Please note that all values here are machine-learned estimates of the indicated method's results, not actual calculations or measurements. Some random noise has been added.

With ML-HSE06, the overall cluster binding energy (all species neutral, positive when more stable than the fully separated parts) for the vacancy-centred Zn2AsV cluster in Si (Fd-3m) is 5.2 eV.
For rhombohedral oxyfluoride-type YOF(0001) coated with Cr(110), with 0.75 ML of Cl at the boundary (remark: this method failed a lab check: a work of adhesion's change between two substrates), ML-r2SCAN+rVV10 gives the relaxed work of adhesion as 0.2 J/m².
ML-HSE06 neutral binding energy (referenced to the two isolated neutral defects, positive if pairing is favoured) for the nearest-neighbour pair of one Sr atom in place of a host W atom and P substituting for Se in WSe2 (P63/mmc): about 0.5 eV.
We report the ML-r2SCAN+rVV10 relaxed separation energy per unit area for TaN(110) (rock salt structure) coated with In(101), with an amount of Si equivalent to 0.36 ML at the boundary (remark: this method has passed no lab check, and failed one on pairs that react) as about 1.8 J/m2.
Estimated dopant segregation energy (positive if the dopant prefers the semiconductor interior to every interface site) for Zn substituting for Si at the plane of contact between PdIn (CsCl type) and SiGe(001) (remark: an idealized interface) (ML-r2SCAN): -1.8 eV.
Going by ML-r2SCAN, the bulk-to-interface transfer energy (dopant energy at the best interface site minus that in the semiconductor) for the Mo_i defect at the amorphous Ga2O3/Si3Ge(001) interface (remark: an idealized interface; a learned potential made the glass) should be about -0.3 eV.
Evaluating the neutral complex binding energy for SiGe with the Cu_Si substitutional defect sitting right next to Be occupying one Ge site with ML-HSE06 gives about 0.58 eV.
The ML-r2SCAN data give the best-site segregation energy for the Zn-on-Si substitution at the Ca5Ge3/Si(110) interface (remark: an idealized interface) as -1.9 eV.
Based on ML-r2SCAN, the best-site segregation energy for Li on SiGe(001) with an interstitial Ta atom at the interface (remark: an idealized interface) is estimated at -1.9 eV.
The ML-HSE06 defect-pair binding energy (all species neutral, positive for attraction) for the Mg_In substitutional defect and Ni at an interstitial site in adjacent positions in the zinc-blende InP lattice is about 1.24 eV.
